* glassy Si$_{32.5}$B$_{1}$O$_{66.5}$: ML-r2SCAN+rVV10 (remark: a learned potential made the glass) density 2.20 g/cm³
* triclinic K1 Li1 Mo3 O10 [P-1]: ML-r2SCAN hole mass 9.2 m_e